Rough figures, taken from calculations and perturbed at random

{"formula": "alpha-GaN", "case": "C on N's site next to C on N's site", "xc": "approximate HSE06", "thermodynamic charge transition level (+2/-1) from the valence band [eV]": 1.19}
{"formula": "silicon", "case": "first-neighbour pair formed by a single C atom replacing Si and the C interstitial", "xc": "approximate HSE06", "position of the 0/-1 level above the VBM [eV]": 1.68}
{"formula": "polar orthorhombic HfO2", "case": "vacant Hf site and the H_i defect on neighbouring sites", "xc": "approximate HSE06", "remark": "the host may rearrange around v_Hf–H_i(+2); a lower state of v_Hf–H_i(+2) may be missing; the host may rearrange around v_Hf–H_i(+1)", "ε(+2/+1) referenced to the valence band edge [eV]": 0.7}
{"formula": "β-Si3N4", "case": "P on the Si site beside Hf at a Si site", "xc": "approximate HSE06", "remark": "some electrons of Hf_Si–P_Si(-5) may be the host's own; Hf_Si–P_Si(-5) may not be converged", "ε(-3/-5) referenced to the valence band edge [eV]": 5.22}
{"formula": "m-ZrO2", "case": "Ge occupying one Zr site directly beside one Cl atom in place of a host O atom", "xc": "approximate HSE06", "thermodynamic charge transition level (+1/-1) from the valence band [eV]": 3.86}
{"formula": "Hf0.5Zr0.5O2 in hafnia's polar orthorhombic form, with Hf and Zr in alternate (001) planes", "case": "substitutional nitrogen on the oxygen sublattice", "xc": "approximate HSE06", "+1/-1 thermodynamic level (from VBM) [eV]": 1.99}
{"formula": "β-Ga2O3", "case": "V_O defect as a nearest neighbour of In at a site normally held by Ga", "xc": "approximate HSE06", "transition level above valence band (+2/0) [eV]": 2.51}
{"formula": "4H-SiC", "case": "Ti_Si-H_i complex", "xc": "approximate HSE06", "transition level above valence band (+1/-1) [eV]": 1.63}
{"formula": "theta-Al2O3", "sg": "C2/m", "case": "missing O atom beside the Al vacancy", "xc": "approximate HSE06", "ε(+2/+1) − E_V [eV]": 0.26}
{"formula": "α-quartz SiO2", "case": "nearest-neighbour pair of a vacancy left by a missing O atom and one C atom in place of a host Si atom", "xc": "approximate HSE06", "remark": "C_Si–v_O(+2) may not be converged; C_Si–v_O(0) may not be converged; C_Si–v_O(0) has rearranged away from the named sites", "E(+2/0) − E_VBM [eV]": 3.91}
{"formula": "α-quartz GeO2", "case": "Al on Ge's site next to Al on Ge's site", "xc": "approximate HSE06", "-1/-2 level relative to the VBM [eV]": 3}
{"formula": "wurtzite AlN", "sg": "P63mc", "case": "interstitial N", "xc": "approximate HSE06", "location of ε(+3/+2) above the valence band edge [eV]": -0.26}